# Output of a DFT surrogate

ML-r2SCAN+rVV10 with HSE06 band edges run on R3c LiNbO3(11-20) on P-3m1 ZrSe2(0001) finished: valence offset (film less substrate) = -2.7 eV
ML-r2SCAN+rVV10 with HSE06 band edges run on ZrO₂ (110) [Fm3̄m] on top of La₂O₃ (011̄1) [P3̄m1] finished: valence offset (film less substrate) = -0.1 eV